Estimates for ideal, clean interfaces

Compound, Functional, Remark, Work of separation [J m-2]
Cmcm SnSe(010) on P63mc KSnAs(10-10), ML-predicted r2SCAN+rVV10, -, 0.51
In(101) on YI3(0001), ML-predicted r2SCAN+rVV10, this method failed a lab check: work of separation, 0.24